Estimated by a model fitted to DFT

* cubic ZrO2 (110)/cubic ScPtSb (110) interface: surrogate r²SCAN+rVV10 work of separation (WoS) 1.66 J m-2
* tetragonal CuGaS2 (110)/tetragonal Cu2HgGeS4 (110) interface: surrogate r²SCAN+rVV10 work of separation (WoS) 0.97 J m-2
* tetragonal BaO2 (001)/tetragonal Sr2ZnN2 (001) interface: surrogate r²SCAN+rVV10 work of separation (WoS) 1.13 J m-2
* orthorhombic YScO3 (100)/tetragonal BaSrTi2O6 (100) [perovskite (110)] interface: surrogate r²SCAN+rVV10 work of separation (WoS) 2.68 J m-2
* hexagonal Nb2GaC (0001)/cubic Yb (111) interface: surrogate r²SCAN+rVV10 work of separation (WoS) 2.66 J m-2
* Pnma SrY2O4(100) on P63/mmc ScAl3C3(0001): surrogate r²SCAN+rVV10 work of separation (WoS) 2.33 J m-2
* cubic MgCu2 (100)/hexagonal Cd (10-11) interface: surrogate r²SCAN+rVV10 work of separation (WoS) 2.21 J m-2
* cubic Ni (100)/trigonal Ta2C (10-10) interface: surrogate r²SCAN+rVV10 work of separation (WoS) 5.76 J m-2
* cubic LaRh2 (110)/cubic C (110) interface: surrogate r²SCAN+rVV10 (remark: this method failed a lab check: work of separation) work of separation (WoS) 4.01 J m-2
* orthorhombic SrSn (010)/tetragonal AgGaSe2 (101) interface: surrogate r²SCAN+rVV10 (remark: this method failed a lab check: work of separation) work of separation (WoS) 0.91 J m-2
* rhombohedral PdCoO2 (0001)/rhombohedral CdCl2 (0001) interface: surrogate r²SCAN+rVV10 (remark: this method failed a lab check: work of separation) work of separation (WoS) 1.18 J m-2
* hexagonal Zr5Al3C (10-10)/cubic Ge (110) interface: surrogate r²SCAN+rVV10 (remark: this method failed a lab check: work of separation) work of separation (WoS) 2.63 J m-2